ML-DFT-r2SCAN gives SrLaNiGaO<sub>5</sub> (Cm, #8) a hole mass parallel to the c-axis of 1.0 m₀.
ML-DFT-r2SCAN gives BaLa<sub>2</sub>O<sub>4</sub> (P2<sub>1</sub>/c, #14) a hole mass parallel to the c-axis of 4 m₀.
ML-r²SCAN+rVV10 predicts that KRbY<sub>2</sub>S<sub>4</sub> (P-6m2, #187) has a hole mass parallel to the c-axis of 6 m₀.
ML-DFT-r2SCAN predicts that Ba<sub>2</sub>Ra<sub>2</sub>Sr<sub>4</sub>CaF<sub>18</sub> (I-4m2, #119) has a hole mass parallel to the c-axis of 8 m₀.
ML-r²SCAN+rVV10 gives PuF<sub>4</sub> (P2<sub>1</sub>/c, #14) a hole mass parallel to the c-axis of 17 m₀.
ML-DFT-r2SCAN gives RbNaTiO<sub>3</sub> (C2/c, #15) a hole mass parallel to the c-axis of 1.6 m₀.
ML-r²SCAN+rVV10 gives Na<sub>3</sub>Bi<sub>3</sub>PaS<sub>8</sub> (R-3m, #166) a hole mass parallel to the c-axis of 22 m₀.
ML-DFT-r2SCAN predicts that K2MgNp3O12 (Cm) has a hole mass parallel to the c-axis of 31 m₀.
ML-r²SCAN+rVV10 predicts that Rb<sub>2</sub>CoVSe<sub>4</sub> (Fddd, #70) has a hole mass parallel to the c-axis of 12 m₀.
ML-r²SCAN+rVV10 gives BaCuN (I4<sub>1</sub>md, #109) a hole mass parallel to the c-axis of 1.5 m₀.
ML-DFT-r2SCAN gives AgBiP2Se6 (P312) a hole mass parallel to the c-axis of 1.5 m₀.
ML-r²SCAN+rVV10 predicts that C<sub>6</sub>H<sub>5</sub>N<sub>2</sub>KO<sub>6</sub> (C2, #5) has a hole mass parallel to the c-axis of 4 m₀.
ML-DFT-r2SCAN gives K<sub>4</sub>VO<sub>4</sub>F (Cc, #9) a hole mass parallel to the c-axis of 13 m₀.
ML-r²SCAN+rVV10 gives CuB11S12O54 (P1, triclinic) a hole mass parallel to the c-axis of 14 m₀.
ML-r²SCAN+U predicts that Na<sub>2</sub>CuCrF<sub>7</sub> (Imma, #74) has a hole mass parallel to the c-axis of 9 m₀.
ML-r²SCAN+rVV10 predicts that LiCuSc2Te4 (I-4) has a hole mass parallel to the c-axis of 1.2 m₀.